Machine-learning estimates, not calculations

## hexagonal WC (112̄0)/hexagonal LaCu₂ (101̄1)
ML-estimated r²SCAN+rVV10 results
ideal work of separation: 3.33 J/m2

## P63/mmc Pm(0001) on P63/mmc Sc2O2S(0001)
ML-estimated r²SCAN+rVV10 results
remark: this method failed a lab check: work of separation
ideal work of separation: 1.97 J/m2

## Fm-3m LuN(100) on I41/amd TiO2(112)
ML-estimated r²SCAN+rVV10 results
ideal work of separation: 0.91 J/m2

## I4/mmm ZrH2(101) on Fm-3m PbTe(110)
ML-estimated r²SCAN+rVV10 results
remark: this method failed a lab check: work of separation
ideal work of separation: 0.85 J/m2

## rock-salt LiF (100)/orthorhombic Rb₂PtS₂ (011)
ML-estimated r²SCAN+rVV10 results
ideal work of separation: 0.29 J/m2

## cubic Ca (100)/rhombohedral PdCoO₂ (0001)
ML-estimated r²SCAN+rVV10 results
ideal work of separation: 4.9 J/m2

## monoclinic Hf₂Te (100)/tetragonal CuBSe₂ (110)
ML-estimated r²SCAN+rVV10 results
remark: this method failed a lab check: work of separation
ideal work of separation: 1.37 J/m2

## I41/a BaWO4(112) on I41/a SrWO4(001)
ML-estimated r²SCAN+rVV10 results
ideal work of separation: 0.87 J/m2